Machine-learning estimates, not calculations

Q: What does ML-estimated r²SCAN+rVV10 give for CuS₂(100) [Pa3̄] with a Fe(110) [Im3̄m] overlayer?
A: The work of separation is 2.78 J/m².

Task: estimate the ML-estimated r²SCAN+rVV10 result for Cu₂ZnGeTe₄(001) [I4̄] with a BaO₂(001) [I4/mmm] overlayer.
Answer: work of separation 0.67 J/m²

Task: estimate the ML-estimated r²SCAN+rVV10 result for Si(100) [Fd3̄m] with a Mo₂N(001) [I4₁/amd] overlayer (remark: this method failed a lab check: work of separation).
Answer: work of separation 2.9 J/m²

Task: estimate the ML-estimated r²SCAN+rVV10 result for Cu(001) on Si-ended La2SiO5(010) (X1 oxyorthosilicate structure) (remark: this method failed a lab check: a work of adhesion's change between two substrates).
Answer: work of separation 0.92 J/m²

Q: What does ML-estimated r²SCAN+rVV10 give for Pt₂Ge₃(100) [Pnma] with a Ti₂InN(0001) [P6₃/mmc] overlayer?
A: The work of separation is 4.34 J/m².

Task: estimate the ML-estimated r²SCAN+rVV10 result for Pb(111) on WSi-ended W5Si3(110) (W5Si3 structure) (remark: this method has passed no lab check, and failed one on pairs that react).
Answer: work of separation 2.12 J/m²

Task: estimate the ML-estimated r²SCAN+rVV10 result for Ta₃Al₂C(100) [P4₁32] with a WB(001) [I4₁/amd] overlayer.
Answer: work of separation 4.3 J/m²

Q: What does ML-estimated r²SCAN+rVV10 give for Ni₂Ge(100) [Pnma] with a TaO₂(110) [P4₂/mnm] overlayer?
A: The work of separation is 1.53 J/m².

Q: What does ML-estimated r²SCAN+rVV10 give for Pm-3m LuPd(111) on Fm-3m Xe(111) (remark: this method failed a lab check: work of separation)?
A: The work of separation is 0.24 J/m².

Q: What does ML-estimated r²SCAN+rVV10 give for Y₅Ge₃(0001) [P6₃/mcm] with a VTc(111) [Pm3̄m] overlayer?
A: The work of separation is 3.27 J/m².

Task: estimate the ML-estimated r²SCAN+rVV10 result for NbTe₂(201̄) [C2/m] with a Zn(0001) [P6₃/mmc] overlayer.
Answer: work of separation 0.69 J/m²

Q: What does ML-estimated r²SCAN+rVV10 give for Ba₂ZrO₄(110) [I4/mmm] with a Ni(110) [Fm3̄m] overlayer (remark: this method failed a lab check: work of separation)?
A: The work of separation is 1.41 J/m².

Task: estimate the ML-estimated r²SCAN+rVV10 result for NaScO₂(101̄4) [R3̄m] with a BaO(100) [Fm3̄m] overlayer.
Answer: work of separation 0.64 J/m²

Task: estimate the ML-estimated r²SCAN+rVV10 result for ZrMo₂(111) [Fd3̄m] with a Pa(110) [I4/mmm] overlayer.
Answer: work of separation 5.09 J/m²

Task: estimate the ML-estimated r²SCAN+rVV10 result for RbDyO₂(0001) [R3̄m] with a Mg₃Sb₂(0001) [P3̄m1] overlayer.
Answer: work of separation 0.35 J/m²

Q: What does ML-estimated r²SCAN+rVV10 give for a film of Ca(001) on NbN(001) (rock salt type) (remark: this method has passed no lab check, and failed one on pairs that react)?
A: The work of separation is 1.35 J/m².

Q: What does ML-estimated r²SCAN+rVV10 give for PmPo(100) [Fm3̄m] with a SrSn(001) [Cmcm] overlayer?
A: The work of separation is 0.87 J/m².

Q: What does ML-estimated r²SCAN+rVV10 give for ThN(100) [Fm3̄m] with an Al(111) [Fm3̄m] overlayer?
A: The work of separation is 1.82 J/m².

Task: estimate the ML-estimated r²SCAN+rVV10 result for As₂Te₃(100) [C2/m] with a Ta₃AlC₂(0001) [P6₃/mmc] overlayer (remark: this method failed a lab check: work of separation).
Answer: work of separation 2.26 J/m²

Q: What does ML-estimated r²SCAN+rVV10 give for Cu₂ZnGeSe₄(101) [I4̄2m] with a ZrTe(112̄0) [P6̄m2] overlayer (remark: this method failed a lab check: work of separation)?
A: The work of separation is 1.38 J/m².

Q: What does ML-estimated r²SCAN+rVV10 give for CuInTe₂(110) [I4̄2d] with a NaI(110) [Fm3̄m] overlayer?
A: The work of separation is 0.47 J/m².

Task: estimate the ML-estimated r²SCAN+rVV10 result for Pm-3m LaMg(110) on P6/mmm TaB2(0001).
Answer: work of separation 3.58 J/m²

Q: What does ML-estimated r²SCAN+rVV10 give for BaSrTi₂O₆(110) [I4mm] [perovskite (100)] with a MgAl₂O₄(100) [Fd3̄m] overlayer?
A: The work of separation is 2.15 J/m².

Q: What does ML-estimated r²SCAN+rVV10 give for Li₃P(101̄0) [P6₃/mmc] with a Bi₃Se₄(0001) [R3̄m] overlayer (remark: this method failed a lab check: work of separation)?
A: The work of separation is 0.28 J/m².

Q: What does ML-estimated r²SCAN+rVV10 give for R-3 CaPtF6(01-12) on I-42d AgAlSe2(103)?
A: The work of separation is 0.64 J/m².

Task: estimate the ML-estimated r²SCAN+rVV10 result for InAs(110) [F4̄3m] with an AlB₂(101̄2) [P6/mmm] overlayer (remark: this method failed a lab check: work of separation).
Answer: work of separation 1.37 J/m²

Q: What does ML-estimated r²SCAN+rVV10 give for Ca₃WO₆(010) [P2₁/c] with a SrHg(100) [Pm3̄m] overlayer (remark: this method failed a lab check: work of separation)?
A: The work of separation is 1.41 J/m².

Task: estimate the ML-estimated r²SCAN+rVV10 result for Pd₂B(010) [Pnnm] with a NiS(101̄1) [R3m] overlayer.
Answer: work of separation 1.73 J/m²

Task: estimate the ML-estimated r²SCAN+rVV10 result for AgAuF₄(100) [I4/mcm] with a ZnSe(100) [F4̄3m] overlayer.
Answer: work of separation 0.6 J/m²

Q: What does ML-estimated r²SCAN+rVV10 give for Ti₉Se₂(010) [Pbam] with an YbHg(110) [Pm3̄m] overlayer?
A: The work of separation is 1.9 J/m².

Q: What does ML-estimated r²SCAN+rVV10 give for NbTe₄(111) [P4/mcc] with a RuAl(110) [Pm3̄m] overlayer?
A: The work of separation is 2.03 J/m².

Q: What does ML-estimated r²SCAN+rVV10 give for Ce(001) on Ti-ended Ti3SiC2(0001) (312 MAX structure) (remark: this method has passed no lab check, and failed one on pairs that react)?
A: The work of separation is 2.81 J/m².